Estimated by a model fitted to DFT

Ag substituting Rh and migrating via a Rh vacancy in Rh (fcc) was studied in ML-predicted r2SCAN, where its migration barrier equals 1.84 eV.

As hopping via vacancies in SiC in P63mc (4H, on C's site, paired with a vacancy of C, charge +1) was studied in surrogate r2SCAN, where its hopping barrier for long-range diffusion equals 5.41 eV.

Sn_int in the +2 charge state in Al2O3 in C2/m (θ-phase) was studied in surrogate HSE06, where its migration barrier equals 1.19 eV.

Cr_i carrying total charge +3 in GeO2 in P42/mnm (rutile) was studied in ML-predicted r2SCAN, where its migration enthalpy equals 1.74 eV.